Surrogate-model predictions for materials that may not exist (not first-principles results).

Calculations on a-GaGeSiTe (atomic ratio Ga:Ge:Si:Te = 20:19:35:26) with ML-r²SCAN+rVV10 (remark: a learned potential made the glass) yield a density of 4.7 g/cm³.

Calculations on a-Ba–Si–La–Li–O (16.5 at.% Ba, 12.7 at.% Si, 9.3 at.% La, 3.8 at.% Li and 57.7 at.% O) with ML-r²SCAN+rVV10 (remark: a learned potential made the glass) yield a density of 4.9 g/cm³.

With ML-r²SCAN+rVV10, we obtain for a-Si–Zr–P–O (21.1 at.% Si, 6.2 at.% Zr, 5.2 at.% P and 67.5 at.% O) (remark: a learned potential made the glass) a density of 2.7 g/cm³.

With ML-r²SCAN+rVV10, we obtain for a-Si–Zn–Mg–W–O (19.9 at.% Si, 10.9 at.% Zn, 4.1 at.% Mg, 2.6 at.% W and 62.5 at.% O) (remark: a learned potential made the glass) a density of 3.5 g/cm³.

With ML-r²SCAN+rVV10, we obtain for a-Si–Sr–Al–O–N (32.1 at.% Si, 8.2 at.% Sr, 3 at.% Al, 15.9 at.% O and 40.8 at.% N) (remark: a learned potential made the glass) a density of 3.3 g/cm³.

With ML-r²SCAN+rVV10, we obtain for a-Al–Zr–Hf–O (13.9 at.% Al, 12.5 at.% Zr, 9.3 at.% Hf and 64.3 at.% O) (remark: a learned potential made the glass) a density of 5.9 g/cm³.

With ML-r²SCAN+rVV10, we obtain for a-Hf–B–Y–O (21.4 at.% Hf, 9.6 at.% B, 4.6 at.% Y and 64.3 at.% O) (remark: a learned potential made the glass) a density of 7.4 g/cm³.

With ML-r²SCAN+rVV10, we obtain for a-Mg–P–O (20.6 at.% Mg, 16.8 at.% P and 62.6 at.% O) (remark: a learned potential made the glass) a density of 2.9 g/cm³.

With ML-r²SCAN+rVV10, we obtain for a-GePTeSe (atomic ratio Ge:P:Te:Se = 8:32:20:40) (remark: a learned potential made the glass) a density of 4.2 g/cm³.

Calculations on amorphous Fe86Ta8Ge6 with ML-DFT (r2SCAN) (remark: a learned potential made the glass) yield a density of 8.8 g/cm³.

Calculations on a-Te–Ti–Al–O (21.6 at.% Te, 9.5 at.% Ti, 2.7 at.% Al and 66.2 at.% O) with ML-r²SCAN+rVV10 (remark: a learned potential made the glass) yield a density of 5.0 g/cm³.

With ML-r²SCAN+rVV10, we obtain for a-Hf–Si–La–O–N (27 at.% Hf, 5.8 at.% Si, 3.2 at.% La, 51.2 at.% O and 12.8 at.% N) (remark: a learned potential made the glass) a density of 8.3 g/cm³.

Calculations on a-InGeTe (atomic ratio In:Ge:Te = 26:34:40) with ML-r²SCAN+rVV10 (remark: a learned potential made the glass) yield a density of 5.8 g/cm³.

With ML-r²SCAN+rVV10, we obtain for amorphous Hf74Nb26 oxide (remark: a learned potential made the glass) a density of 8.1 g/cm³.

With ML-r²SCAN+rVV10, we obtain for amorphous Al91Se9 oxide (remark: a learned potential made the glass) a density of 3.4 g/cm³.

With ML-r²SCAN+rVV10, we obtain for amorphous Hf66Lu34 oxide (remark: a learned potential made the glass) a density of 9.4 g/cm³.

Calculations on a-MgAsTeSe (atomic ratio Mg:As:Te:Se = 16:47:23:14) with ML-r²SCAN+rVV10 (remark: a learned potential made the glass) yield a density of 4.7 g/cm³.

Calculations on amorphous Hf65La35 oxynitride with 31% N with ML-r²SCAN+rVV10 (remark: a learned potential made the glass) yield a density of 8.4 g/cm³.

With ML-r²SCAN+rVV10, we obtain for a-Al<sub>22</sub>Bi<sub>18</sub>O<sub>60</sub> (remark: a learned potential made the glass) a density of 6.2 g/cm³.

Calculations on TaBiSb metallic glass (atomic ratio Ta:Bi:Sb = 57:8:35) with ML-r²SCAN+rVV10 (remark: a learned potential made the glass) yield a density of 12.0 g/cm³.

Calculations on a-Zn–Sr–Ga–O (32.9 at.% Zn, 8.7 at.% Sr, 6.8 at.% Ga and 51.7 at.% O) with ML-r²SCAN+rVV10 (remark: a learned potential made the glass) yield a density of 5.2 g/cm³.

Calculations on amorphous Sb74Sn15W11 oxide with ML-r²SCAN+rVV10 (remark: a learned potential made the glass) yield a density of 5.9 g/cm³.

Calculations on a-GeTeSe (atomic ratio Ge:Te:Se = 19:24:57) with ML-r²SCAN+rVV10 (remark: a learned potential made the glass) yield a density of 4.6 g/cm³.

With ML-DFT (r2SCAN), we obtain for a-CoZrSe (atomic ratio Co:Zr:Se = 63:18:19) (remark: a learned potential made the glass) a density of 7.7 g/cm³.